Predictions of a model fitted to DFT for known or invented materials (not first-principles results):

When the neutral Se vacancy (VSe) in Li₂GeSe₃ in C2/m, no. 12 (Se-rich) is calculated with ML-r²SCAN, the defect formation energy is 1.09 eV.
We ran ML-r2SCAN+rVV10 on the neutral Si vacancy (VSi) in HgUSi₂ in P3̄m1, no. 164 (Si-rich) and found that its defect formation energy is 1.25 eV.
When the neutral Na vacancy (VNa) in Na₆TeO₆ in R3̄m, no. 166 (Na-rich) is calculated with ML-r²SCAN, the defect formation energy is 3.70 eV.
When the neutral Ti vacancy (VTi) in La₂Ti₂O₇ in Fd3̄m, no. 227 (Ti-rich) is calculated with ML-r²SCAN, the defect formation energy is 13.75 eV.
When a neutral Ta vacancy in Ta3Ge2 in P4/mbm (Ta-rich) is calculated with ML-r²SCAN, the defect formation energy is 0.84 eV.
When a neutral Os vacancy in MgMoOs2 in Fm-3m (Os-rich) is calculated with ML-r²SCAN, the defect formation energy is 2.08 eV.
We ran ML-r²SCAN on the neutral Ga vacancy (VGa) in ScGa₃N₄ in Cm, no. 8 (Ga-rich) and found that its defect formation energy is 7.14 eV.
When a neutral N vacancy in Zr13Nb3N16 in Pm-3m (N-rich) is calculated with ML-r²SCAN, the defect formation energy is 0.54 eV.
When the neutral Ge vacancy (VGe) in CaGeN₂ in Pna2₁, no. 33 (Ge-rich) is calculated with ML-r²SCAN, the defect formation energy is 6.20 eV.
When the neutral N vacancy (VN) in Ta₂₂Si₃Mo₅N₆ in Pmma, no. 51 (N-rich) is calculated with ML-r²SCAN, the defect formation energy is 2.83 eV.
We ran ML-r2SCAN+rVV10 on a neutral O vacancy in Na2Hf(OH)6 in R-3 (O-rich) and found that its defect formation energy is 4.24 eV.
We ran ML-r²SCAN on the neutral Y vacancy (VY) in YTaO₄ in C2/c, no. 15 (Y-rich) and found that its defect formation energy is 15.18 eV.
We ran ML-r²SCAN on the neutral Si vacancy (VSi) in La₂Mg₂₈Ga₂Si₃Sn₈ in P2₁/c, no. 14 (Si-rich) and found that its defect formation energy is 1.76 eV.
When the neutral Se vacancy (VSe) in AgPbSbSe₃ in P2₁/c, no. 14 (Se-rich) is calculated with ML-r²SCAN, the defect formation energy is 1.54 eV.
When a neutral S vacancy in Rb4Ca3Th3Tl2S12 in Cc (S-rich) is calculated with ML-r2SCAN+rVV10, the defect formation energy is 4.09 eV.
When the neutral Pd vacancy (VPd) in Pd₃In₅ in C2/m, no. 12 (Pd-rich) is calculated with ML-r²SCAN, the defect formation energy is 1.13 eV.
We ran ML-r²SCAN on the neutral Sm vacancy (VSm) in K₂SmF₅ in Pnma, no. 62 (Sm-rich) and found that its defect formation energy is 16.49 eV.
When a neutral O vacancy in Sr5ZrO4(GaO3)2 in Pnma (O-rich) is calculated with ML-r2SCAN+U, the defect formation energy is 4.77 eV.
We ran ML-r2SCAN+rVV10 on a neutral Na vacancy in Na14Mg2S9 in P-3 (Na-rich) and found that its defect formation energy is 2.76 eV.
We ran ML-r²SCAN on the neutral O vacancy (VO) in Ba₂Ru₇O₁₈ in P1̄, no. 2 (O-rich) and found that its defect formation energy is 2.59 eV.
We ran ML-HSE06+D3 on the neutral Te vacancy (VTe) in YInTe₃ in Pnnm, no. 58 (Te-rich) and found that its defect formation energy is 1.82 eV.
We ran ML-r²SCAN on the neutral Ni vacancy (VNi) in Hf₂Ni₂AlP in I4̄2d, no. 122 (Ni-rich) and found that its defect formation energy is 2.30 eV.
We ran ML-r²SCAN on the neutral In vacancy (VIn) in La₃Au₃In in Imm2, no. 44 (In-rich) and found that its defect formation energy is 1.46 eV.
We ran ML-r2SCAN+U on the neutral Cr vacancy (VCr) in CrPdO₄ in I4₁md, no. 109 (Cr-rich) and found that its defect formation energy is 8.93 eV.
When the neutral Mo vacancy (VMo) in Al₃Mo₂C₃ in P3̄1m, no. 162 (Mo-rich) is calculated with ML-r²SCAN, the defect formation energy is 3.06 eV.
When the neutral Ge vacancy (VGe) in Ta₂GeN in P6₃/mmc, no. 194 (Ge-rich) is calculated with ML-r²SCAN, the defect formation energy is 0.76 eV.
We ran ML-r²SCAN on the neutral O vacancy (VO) in CaZnTi₂O₆ in R3, no. 146 (O-rich) and found that its defect formation energy is 5.56 eV.
We ran ML-r²SCAN on the neutral Na vacancy (VNa) in K₂NaGaO₃ in Cmme, no. 67 (Na-rich) and found that its defect formation energy is 3.74 eV.
We ran ML-r2SCANh on the neutral O vacancy (VO) in alpha-SrAl₂O₄ (O-rich) and found that its defect formation energy is 6.47 eV.
We ran ML-r²SCAN on a neutral vacancy (VSi) in Si in Fd3̄m, no. 227 (Si-rich) and found that its defect formation energy is 3.99 eV.
We ran ML-r²SCAN on the neutral P vacancy (VP) in Hf₂Mn₄P₃ in C2/m, no. 12 (P-rich) and found that its defect formation energy is 3.08 eV.
When a neutral Al vacancy in AlSbIr in Fddd (Al-rich) is calculated with ML-r²SCAN, the defect formation energy is 1.89 eV.